Estimated by a model fitted to DFT

| Compound | Theory | Remark | Work of separation [J/m²] |
|---|---|---|---|
| tungsten carbide-structured molybdenum monocarbide (10−10) covered by Al₃Sc(111) | ML-predicted r2SCAN+rVV10 | this method has passed no lab check, and failed one on pairs that react | 3.64 |
| Mo-terminated A15-structured trimolybdenum silicide (001) covered by platinum(111) | ML-predicted r2SCAN+rVV10 | this method has passed no lab check, and failed one on pairs that react | 4.55 |
| hexagonal tantalum disilicide (10-10) on tetragonal Y₂BiO₂(101) | ML-predicted r2SCAN+rVV10 | - | 1.64 |
| trigonal hafnium diselenide (0001) on orthorhombic phosphorus(010) | ML-predicted r2SCAN+rVV10 | - | 0.3 |
| FeB-type zirconium monogermanide (001) on orthorhombic germanium selenide (001) | ML-predicted r2SCAN+rVV10 | this method failed a lab check: work of separation | 1 |
| tetragonal NbPd₃(101) on rhombohedral bismuth(01-15) | ML-predicted r2SCAN+rVV10 | - | 2.54 |
| tetragonal TiGa₃(112) on fcc gold(111) | ML-predicted r2SCAN+rVV10 | - | 2.34 |
| L12 VIr₃(111) on tetragonal titanium hydride (101) | ML-predicted r2SCAN+rVV10 | - | 3.69 |
| tetragonal yttrium tetraboride (110) on wurtz-stannite copper zinc silicon sulfide (110) | ML-predicted r2SCAN+rVV10 | this method failed a lab check: work of separation | 1.66 |
| Mg(0001) on ReB2(11−20) (rhenium diboride structure) | ML-predicted r2SCAN+rVV10 | this method has passed no lab check, and failed one on pairs that react | 2.97 |
| cubic holmium monotelluride (100) on α-Mg₃Sb₂(10-11) | ML-predicted r2SCAN+rVV10 | this method failed a lab check: work of separation | 0.76 |
| zircon-structured hafnium silicate (100) covered by cerium(111) | ML-predicted r2SCAN+rVV10 | this method failed a lab check: a work of adhesion's change between two substrates | 1.54 |
| monoclinic gallium oxide (100) on tetragonal Ba₂ZrO₄(001) | ML-predicted r2SCAN+rVV10 | - | 0.92 |
| c-BN(110) on tetragonal copper zinc germanium sulfide (110) | ML-predicted r2SCAN+rVV10 | - | 0.68 |
| fcc copper(111) on orthorhombic ditungsten carbide (111) | ML-predicted r2SCAN+rVV10 | - | 3.65 |
| N-terminated tantalum nitride (0001) (tungsten carbide type) covered by lanthanum(001) | ML-predicted r2SCAN+rVV10 | this method has passed no lab check, and failed one on pairs that react | 5.28 |
| Fm-3m Cu(110) on C2/c SnNb2O6(100) | ML-predicted r2SCAN+rVV10 | this method failed a lab check: work of separation | 0.94 |
| P42/mnm Ti2N(110) on Pnnm CaCl2(010) | ML-predicted r2SCAN+rVV10 | this method failed a lab check: work of separation | 0.84 |
| I4/m Ti5Te4(110) on Fm-3m Pt(111) | ML-predicted r2SCAN+rVV10 | - | 2.53 |
| orthorhombic CaTi₂O₄(021) on CsCl-type HoHg(110) | ML-predicted r2SCAN+rVV10 | - | 2.78 |
| C49 zirconium disilicide (021) on tetragonal dizirconium silicide (211) | ML-predicted r2SCAN+rVV10 | - | 3.13 |
| tetragonal Ti₅Se₄(110) on monoclinic bismuth oxide (010) | ML-predicted r2SCAN+rVV10 | this method failed a lab check: work of separation | 0.95 |
| cubic ruthenium aluminide (100) on tetragonal manganese(II) fluoride (100) | ML-predicted r2SCAN+rVV10 | this method failed a lab check: work of separation | 1.44 |
| rhombohedral Ca₂PI(0001) on orthorhombic magnesium tetraboride (100) | ML-predicted r2SCAN+rVV10 | - | 0.34 |